Learned estimates of DFT results for possibly hypothetical materials.

Formula  Functional  Remark  Estimated Tauc optical gap [eV]
amorphous Ta62La24Al14 oxide  ML-r2SCAN with HSE06's shift  a learned potential made the glass; this method failed a lab check  4.90
Si0.9Zr0.1O1.333N0.444 glass  ML-r2SCAN with HSE06's shift  a learned potential made the glass; this method failed a lab check  4.43
Ga6Se94 glass  ML-r2SCAN with HSE06's shift  a learned potential made the glass; this method failed a lab check  1.39
Te30Se70 glass  ML-r2SCAN with HSE06's shift  a learned potential made the glass; this method failed a lab check  0.94
Si0.71P0.29O1.006N0.759 glass  ML-r2SCAN with HSE06's shift  a learned potential made the glass; this method failed a lab check  5.36
amorphous Hf81Zr19 oxynitride with 7% N  ML-r2SCAN with HSE06's shift  a learned potential made the glass; this method failed a lab check  4.39
Al0.96W0.04O0.654N0.604 glass  ML-r2SCAN with HSE06's shift  a learned potential made the glass; this method failed a lab check  4.03
70.9La2O3–29.1TeO2 glass (mol%)  ML-r2SCAN with HSE06's shift  a learned potential made the glass; this method failed a lab check  3.94